Estimated by a model fitted to DFT

compound; symmetry; system; functional; result
theta-Al2O3; C2/m; Mg on Al's site next to Sn on Al's site; ML-HSE; binding energy of the complex (> 0 is attractive) for Mg_{Al}⁻ + Sn_{Al}⁺ ⇌ (Mg_{Al}–Sn_{Al})⁰ 0.59 eV
monoclinic hafnium(IV) oxide; -; N-on-O substitution complexed with a Hf vacancy defect; ML-estimated HSE; binding energy of the complex (> 0 is attractive) for N_{O}⁻ + Vac_{Hf}²⁻ ⇌ (N_{O}–Vac_{Hf})³⁻ 1.37 eV
Si (elemental silicon); -; B substitutional complexed with a Ga substitutional; ML-predicted HSE; binding energy of the complex (> 0 is attractive) for B_{Si}⁻ + Ga_{Si}⁻ ⇌ (B_{Si}–Ga_{Si})²⁻ -0.45 eV
4H-carborundum; P6_3mc; N-on-C substitution complexed with the Li interstitial; ML-estimated HSE; binding energy of the complex (> 0 is attractive) for N_{C}⁺ + Li_{i}⁻ ⇌ (N_{C}–Li_{i})⁰ 1.18 eV
sinoite (disilicon dinitride oxide); -; C-on-N substitution complexed with a Te-on-N substitution; ML-estimated HSE; binding energy of the complex (> 0 is attractive) for C_{N}⁰ + Te_{N}⁺ ⇌ (C_{N}–Te_{N})⁺ 0.44 eV
α-quartz GeO2; P3121; C on Ge's site next to S on O's site; ML-predicted HSE; binding energy of the complex (> 0 is attractive) for C_{Ge}⁰ + S_{O}²⁺ ⇌ (C_{Ge}–S_{O})²⁺ 1.87 eV
α-quartz silicon(IV) oxide; P3_221; F-on-O substitution complexed with the Cu interstitial; ML-estimated HSE; binding energy of the complex (> 0 is attractive) for neutral defects 4.15 eV
β-gallium sesquioxide; -; F-on-O substitution complexed with the Cr interstitial; ML-predicted HSE; binding energy of the complex (> 0 is attractive) for F_{O}⁺ + Cr_{i}⁰ ⇌ (F_{O}–Cr_{i})⁺ 0.17 eV
2H-WSe2; P63/mmc; C on Se's site next to interstitial Li; surrogate HSE; binding energy of the complex (> 0 is attractive) for C_{Se}⁻ + Li_{i}⁺ ⇌ (C_{Se}–Li_{i})⁰ 0.73 eV
ZnO (zinc monoxide); -; Nb-on-Zn substitution complexed with an O vacancy defect; ML-HSE; binding energy of the complex (> 0 is attractive) for n-type limit, EF = Ec 0.16 eV
cubic diamond (carbon); -; Al substitutional complexed with the Na interstitial; ML-HSE; binding energy of the complex (> 0 is attractive) for Al_{C}⁰ + Na_{i}⁺ ⇌ (Al_{C}–Na_{i})⁺ 0.82 eV
AlN (aluminium nitride); -; Nb-on-Al substitution complexed with a N vacancy defect; ML-HSE; binding energy of the complex (> 0 is attractive) for Nb_{Al}⁰ + Vac_{N}⁰ ⇌ (Nb_{Al}–Vac_{N})⁰ 2.6 eV
GaN (gallium mononitride); -; Li-on-Ga substitution complexed with a Zr-on-Ga substitution; ML-HSE; binding energy of the complex (> 0 is attractive) for neutral defects 3.34 eV
diamond-cubic Ge; Fd-3m; N on Ge's site next to P on Ge's site; surrogate HSE; binding energy of the complex (> 0 is attractive) for N_{Ge}⁻ + P_{Ge}⁺ ⇌ (N_{Ge}–P_{Ge})⁰ 1.1 eV
HfZrO4 (hafnium zirconate); Pc; Hf vacancy defect complexed with a Zr vacancy defect, an ordered alloy; ML-estimated HSE; binding energy of the complex (> 0 is attractive) for Vac_{Hf}⁰ + Vac_{Zr}⁻ ⇌ (Vac_{Hf}–Vac_{Zr})⁻ 1.41 eV
2H-moly disulfide; -; Ba-on-Mo substitution complexed with a Mo vacancy defect; ML-estimated HSE; binding energy of the complex (> 0 is attractive) for Ba_{Mo}⁰ + Vac_{Mo}⁰ ⇌ (Ba_{Mo}–Vac_{Mo})⁰ 3.01 eV
rhombohedral perovskite lanthanum aluminium oxide; -; Ga-on-La substitution complexed with a Ga-on-O substitution; estimated HSE; binding energy of the complex (> 0 is attractive) for Ga_{La}⁰ + Ga_{O}⁰ ⇌ (Ga_{La}–Ga_{O})⁰ 1.61 eV
zinc-blende SiGe; F-43m; S on Ge's site next to interstitial Cu, an ordered alloy; ML-predicted HSE; binding energy of the complex (> 0 is attractive) for S_{Ge}⁰ + Cu_{i}⁰ ⇌ (S_{Ge}–Cu_{i})⁰ 1.17 eV
MgO (magnesium monoxide); -; Cr interstitial complexed with the Li interstitial; ML-predicted HSE; binding energy of the complex (> 0 is attractive) for Cr_{i}⁰ + Li_{i}⁺ + e⁻ ⇌ (Cr_{i}–Li_{i})⁰ 0.5 eV
hafnon (hafnium(IV) silicate); -; C-on-O substitution complexed with a F-on-O substitution; surrogate HSE; binding energy of the complex (> 0 is attractive) for EF = Ev + Eg/2 1.21 eV
zinc-blende AlAs; F-43m; B on Al's site next to interstitial H; ML-estimated HSE; binding energy of the complex (> 0 is attractive) for EF = Ev + Eg/2 0.53 eV
c-diindium trioxide; -; B-on-In substitution complexed with a Mg-on-In substitution; ML-predicted HSE; binding energy of the complex (> 0 is attractive) for neutral defects 0.51 eV
ZrSiO4; I41/amd; Hf on Zr's site next to P on Zr's site; ML-HSE; binding energy of the complex (> 0 is attractive) for Hf_{Zr}⁰ + P_{Zr}⁻ ⇌ (Hf_{Zr}–P_{Zr})⁻ 0.2 eV
monoclinic zirconium(IV) oxide; P2_1/c; Hf-on-Zr substitution complexed with a Mn-on-Zr substitution; ML-estimated HSE; binding energy of the complex (> 0 is attractive) for neutral defects -0.01 eV
InP (indium monophosphide); -; Mo-on-In substitution complexed with a N-on-P substitution; ML-HSE; binding energy of the complex (> 0 is attractive) for Mo_{In}⁰ + N_{P}⁰ ⇌ (Mo_{In}–N_{P})⁰ 0.4 eV
c-boron nitride; -; antisite B on the N sublattice complexed with the Fe interstitial; ML-HSE; binding energy of the complex (> 0 is attractive) for B_{N}⁰ + Fe_{i}²⁺ ⇌ (B_{N}–Fe_{i})²⁺ 2.49 eV
ceria (CeO2); Fm-3m; interstitial N next to interstitial N; ML-predicted HSE; binding energy of the complex (> 0 is attractive) for N_{i}²⁺ + N_{i}²⁺ ⇌ (N_{i}–N_{i})⁴⁺ 0.63 eV
ZnSe (zinc monoselenide); -; Ca-on-Zn substitution complexed with the Cl interstitial; ML-estimated HSE; binding energy of the complex (> 0 is attractive) for Ca_{Zn}⁰ + Cl_{i}⁻ ⇌ (Ca_{Zn}–Cl_{i})⁻ 0.34 eV
GaAs (gallium monoarsenide); -; Be-on-Ga substitution complexed with the H interstitial; ML-HSE; binding energy of the complex (> 0 is attractive) for neutral defects 2.09 eV